Na2Hf2Ag2Sb2Se4S5 (Cmcm)
functional: ML-r2SCAN shifted to the HSE06 gap
birefringence at 589 nm: 0.63